Values estimated by a neural network (not simulated directly)

SnLa2Ge2 (space group No. 127) was studied in ML-r2SCAN meta-GGA, where its elastic constant (C33) equals 105 GPa.